amorphous Mo-Au-W (15 at.% Au and 4 at.% W, balance Mo); ML-DFT-r2SCAN (remark: a learned potential made the glass; the modulus is about 15% above a fully relaxed glass's); E-modulus: 153 GPa
amorphous Sn-Mg-O (cation ratio Sn:Mg = 79:21); ML-r²SCAN+rVV10 (remark: a learned potential made the glass); E-modulus: 129 GPa
amorphous Se-S-Si (37 at.% S and 17 at.% Si, balance Se); ML-r²SCAN+rVV10 (remark: a learned potential made the glass); E-modulus: 10.7 GPa
amorphous Te-Si-S (26 at.% Si and 26 at.% S, balance Te); ML-r²SCAN+rVV10 (remark: a learned potential made the glass); E-modulus: 14.2 GPa
amorphous hafnium silicon aluminum oxide (Hf₀.₄₁Si₀.₄₁Al₀.₁₈O₁.₉₁); ML-r²SCAN+rVV10 (remark: a learned potential made the glass); E-modulus: 102 GPa
amorphous boron silicon potassium oxide (B₀.₅₃Si₀.₄₃K₀.₀₄O₁.₆₇₅); ML-r²SCAN+rVV10 (remark: a learned potential made the glass); E-modulus: 35.1 GPa
amorphous Ti41Si45Cu14; ML-DFT-r2SCAN (remark: a learned potential made the glass; the modulus is about 15% above a fully relaxed glass's); E-modulus: 147 GPa
amorphous Ge35Te29Se36; ML-r²SCAN+rVV10 (remark: a learned potential made the glass); E-modulus: 20.2 GPa